Output of a DFT surrogate for known or invented materials (not simulated directly)

Q: What does ML-r2SCAN with HSE06 band edges give for the RhBi/CdSe(0001) interface (remark: this method failed a lab check)?
A: The Schottky barrier to the conduction band is -0.1 eV.

Task: estimate the ML-r2SCAN+rVV10 with HSE06 band edges result for a cubic ZrC(100)/zinc-blende ZnTe(100) Schottky contact (remark: this method failed a lab check).
Answer: Schottky barrier to the conduction band 1.8 eV

Task: estimate the ML-r2SCAN meta-GGA result for a (11-20)-oriented surface of rhombohedral Ag3SF (R3).
Answer: ionization potential 5.6 eV

Task: estimate the ML-r2SCAN+rVV10, quasi-harmonic to first order result for rhombohedral Li4ZnAs2 (R3m).
Answer: r²SCAN orientation-averaged coefficient of linear thermal expansion at room temperature 26 10⁻⁶/K

Q: What does an ML model of a learned potential give for amorphous Ge6Se82Te12?
A: The mass density (ρ) is 4.3 g/cm^3.

Task: estimate the ML-r2SCAN with HSE06 band edges result for an I-on-Se substitution (I_Se) in rhombohedral Zn4SeS3 (R3m) (in the growth regime where the defect forms most readily) (remark: further charges may be stable).
Answer: midgap formation energy 0.9 eV

Q: What does an ML model of a learned potential give for glassy Se0.6Sb0.2Te0.14Si0.06?
A: The mass density (ρ) is 4.8 g/cm^3.

Task: estimate the ML-r2SCAN+U result for trigonal AgMgCrF6 (P-31c).
Answer: modulus of rigidity 20 GPa

Q: What does ML-HSE06 hybrid DFT give for glassy silicon aluminum yttrium oxynitride (Si0.55Al0.28Y0.17O1.645N0.087) (remark: a learned potential made the glass)?
A: The predicted band gap including tail states is 5.2 eV.

Q: What does ML-r2SCAN+rVV10 give for I-42d CdSnP2(100) on Fm-3m Li2Te(110), fit 3 (remark: this method failed a lab check)?
A: The interface separation energy is 0.5 J/m^2.

Task: estimate the ML-HSE06 hybrid DFT result for cubic Zr26TcO54 (Fm-3m).
Answer: predicted band gap Eg 3.6 eV

Task: estimate the ML-r2SCAN+rVV10 with HSE06 band edges result for a hexagonal MoC(10-11)/cubic SrTiO3(110) Schottky contact (remark: this method failed a lab check).
Answer: Schottky barrier to the conduction band 0.2 eV